ML-r²SCAN+rVV10 predicts that rhombohedral Li2Ge5O4F8 (R3, no. 146) has an estimated smallest same-k valence-to-conduction gap with SOC of 4.41 eV.

ML-HSE06 predicts that LiCaBr3 (P21/m) has an estimated smallest same-k valence-to-conduction gap with SOC of 5.79 eV.

ML-r2SCAN predicts that monoclinic CsK3Mg2Sn2 (Pm, no. 6) has an estimated smallest same-k valence-to-conduction gap with SOC of 0.49 eV.

ML-r²SCAN+rVV10 gives CsCeSiS4 (Pnma) an estimated smallest same-k valence-to-conduction gap with SOC of 0.98 eV.

ML-r2SCAN predicts that monoclinic SrFe(CN2)Br2 (Cm, no. 8) has an estimated smallest same-k valence-to-conduction gap with SOC of 1.98 eV.

ML-r²SCAN+rVV10 predicts that monoclinic AsP5O15 (P2_1/m, no. 11) has an estimated smallest same-k valence-to-conduction gap with SOC of 2.11 eV.

ML-r²SCAN+rVV10 predicts that AuIn5Se4S4 (P21/c) has an estimated smallest same-k valence-to-conduction gap with SOC of 0.55 eV.

ML-r²SCAN+rVV10 predicts that triclinic Mo3Te2Se4 (P-1, no. 2) has an estimated smallest same-k valence-to-conduction gap with SOC of 0.66 eV.